ML-DD-RSH-CAM gives a F-site vacancy in RbCOF3 (No. 14) (remark: further charges may be stable) a transition level above valence band (0/-1) of 9.34 eV.
ML-r2SCAN with HSE06 band edges predicts that Ge replacing Al in AlF3 (No. 63) (remark: further charges may be stable) has a transition level above valence band (0/-1) of 6.86 eV.
ML-r2SCAN+rVV10 with HSE06 band edges gives Sb on Se's site in SrIn2Se4 (I422) (remark: further charges may be stable) a transition level above valence band (0/-1) of 1.33 eV.
ML-r2SCAN with HSE06 band edges predicts that Li replacing Zn in ordered ZnGeAs0.5P1.5 (No. 5) (remark: further charges may be stable) has a transition level above valence band (0/-1) of 0.01 eV.
ML-DD-RSH-CAM gives Te vacancy in AgAl3As2Te2 (P-4m2) (remark: further charges may be stable) a transition level above valence band (0/-1) of 0.90 eV.
ML-HSE predicts that a Si-site vacancy in In2SiSe (No. 122) (remark: further charges may be stable) has a transition level above valence band (0/-1) of 0.83 eV.
ML-HSE gives N replacing Se in CdGaSbSe (No. 160) (remark: further charges may be stable) a transition level above valence band (0/-1) of 0.01 eV.
ML-DD-RSH-CAM gives P on In's site in Sr9Mg6In3Ga2P15 (C2/m) (remark: further charges may be stable) a transition level above valence band (0/-1) of 1.61 eV.
ML-r2SCAN with HSE06 band edges gives N on O's site in Sc7HfV7O28(CO4) (Fmm2) (remark: further charges may be stable) a transition level above valence band (0/-1) of 1.78 eV.
ML-r2SCAN+rVV10 with HSE06 band edges predicts that a P-site vacancy in Li4Ba3P4 (No. 216) (remark: further charges may be stable) has a transition level above valence band (0/-1) of 1.31 eV.
ML-r2SCAN with HSE06 band edges predicts that O replacing F in SrClF (No. 129) (remark: further charges may be stable) has a transition level above valence band (0/-1) of 2.64 eV.
ML-HSE gives H in an interstitial position in AgPtO2 (No. 10) (remark: further charges may be stable) a transition level above valence band (0/-1) of 1.66 eV.
ML-r2SCAN+rVV10 with HSE06 band edges predicts that O replacing Sb in Ba5Sb4 (No. 64) (remark: further charges may be stable) has a transition level above valence band (0/-1) of 0.36 eV.
ML-r2SCAN with HSE06 band edges gives a Na antisite on the Ba site in NaBa2ReN4 (No. 11) (remark: further charges may be stable) a transition level above valence band (0/-1) of 0.61 eV.
ML-DD-RSH-CAM gives a S-site vacancy in CsCuS4 (No. 19) (remark: further charges may be stable) a transition level above valence band (0/-1) of 2.62 eV.
ML-HSE gives Al on C's site in GeC (P63mc) (remark: further charges may be stable) a transition level above valence band (0/-1) of 1.54 eV.